Estimates from a network trained on simulations for materials that may not exist:

Within ML-r2SCAN meta-GGA, crystalline NbZrN2/a-Al2O3 (remark: a learned potential made the glass; this method failed a lab check) is found to have a Φ_m,eff of 4.08 eV.
Within ML-r2SCAN with HSE06 band edges, Pd on top of GaN(000-1) (remark: this method failed a lab check) is found to have a Schottky barrier to the conduction band of 1.48 eV.
Dy on Zn's site in MgZnSe2 in P-4m2 was studied in ML-HSE06 hybrid DFT (remark: further charges may be stable; 4f levels left out), where its ε(0/+) − E_v equals 2.94 eV.
Within ML-r2SCAN meta-GGA, Sr2LiAlO4 in C2/m is found to have an electronic part of the relative permittivity at the r²SCAN level of 3.17.
Co6Ga in #148 was studied in ML-r2SCAN meta-GGA, where its estimated band-gap energy equals 0.00 eV.
Within ML-r2SCAN+rVV10, Au and Hg on each other's sites in AuHg2AlSe4 in I-4 (charge: 0) is found to have a formation energy of a close antisite pair of 0.27 eV.
Within ML-r2SCAN meta-GGA, Sr6Al5Zn3Si10 in Fmmm is found to have an estimated band-gap energy of 0.00 eV.
Within ML-r2SCAN meta-GGA, ZnCr5V6 in #12 is found to have an ω_p of 2.91 eV.
The neutral Mg vacancy in Sb2Y5Mg9 in #129 (Mg-rich) was studied in ML-r2SCAN meta-GGA, where its formation energy E_f equals 0.69 eV.
Sr7K8Be(AsO4)8 in P1 was studied in ML-HSE06 hybrid DFT, where its estimated band-gap energy equals 5.65 eV.
Within ML-r2SCAN+rVV10, tin monoselenide (SnSe) in #65 is found to have a rigidity modulus of 20.7 GPa.
A Se-on-K antisite in KSe3 in #5 (growth conditions giving the lowest defect formation energy) was studied in ML-r2SCAN+rVV10 with HSE06 band edges (remark: further charges may be stable), where its formation energy (E_F = E_g/2) equals 0.83 eV.